Surrogate-model predictions

crystal  theory  remark  interfacial work of separation [J/m²]
PtAl (111)/PtSn2 (111) stack  surrogate r²SCAN+rVV10  -  2.3
Fd-3m TiW(110) [bcc (110)] on P6/mmm YbSi2(10-11)  surrogate r²SCAN+rVV10  -  3.1
Pm-3m TiIr3(111) on P63/mmc Co(0001)  surrogate r²SCAN+rVV10  -  4.6
TaSe3 (10-1)/InN (0001)A stack  surrogate r²SCAN+rVV10  this method failed a lab check: work of separation  0.8
P6/mmm ScB2(11-20) on I4/mmm In(101)  surrogate r²SCAN+rVV10  -  2.1
NdZn (110)/V8N (100) stack  surrogate r²SCAN+rVV10  -  3.3
TiAl (110)/HfN (100) stack  surrogate r²SCAN+rVV10  -  2.2
Au (100)/trigonal GeO2 (10-10) stack  surrogate r²SCAN+rVV10  this method failed a lab check: work of separation  1.7
Sb (01-15)/AgGaTe2 (110) stack  surrogate r²SCAN+rVV10  this method failed a lab check: work of separation  0.4
Pnma SrZrO3(010) on Fm-3m RbF(100)  surrogate r²SCAN+rVV10  -  1.5
Cmc21 Al4CO4(110) on R-3 MgTiO3(0001)  surrogate r²SCAN+rVV10  -  1.7
Au2O3 (100)/SrUO4 (01-12) stack  surrogate r²SCAN+rVV10  -  1.5
Fm-3m Th(100) on R-3m Cs2O(10-14)  surrogate r²SCAN+rVV10  this method failed a lab check: work of separation  1.4
HoS (100)/Mo2GaC (0001) stack  surrogate r²SCAN+rVV10  -  2.5
WN (10-12)/Co2Al9 (011) stack  surrogate r²SCAN+rVV10  -  4.5
Pm-3m PrCd(110) on F-43m ThNiSn(100)  surrogate r²SCAN+rVV10  this method failed a lab check: work of separation  1.9
KLaTe2 (10-14)/trigonal SiO2 (10-11) stack  surrogate r²SCAN+rVV10  -  1.3
WN (10-12)/BiCuS2 (001) stack  surrogate r²SCAN+rVV10  this method failed a lab check: work of separation  2.7
R-3c Ti2O3(0001) on Pm-3m HoHg(111)  surrogate r²SCAN+rVV10  -  3
Ti (10-10)/HfB2 (10-11) stack  surrogate r²SCAN+rVV10  -  4.9
Fe4N (100)/cubic SrZrO3 (100) stack  surrogate r²SCAN+rVV10  this method failed a lab check: work of separation  2.3
BaNbO3 (100)/KHoS2 (0001) stack  surrogate r²SCAN+rVV10  this method failed a lab check: work of separation  0.7
ZrGe (110)/TaB (001) stack  surrogate r²SCAN+rVV10  -  3.4
NiSi2 (111) with a K (110) overlayer  surrogate r²SCAN+rVV10  this method has passed no lab check, and failed one on pairs that react  1.2